| compound | space group | functional | Curie–Weiss temperature [K] |
|---|---|---|---|
| Al2 Cr3 Cu1 S8 | P3m1 | ML-DFT-r2SCAN | 18 |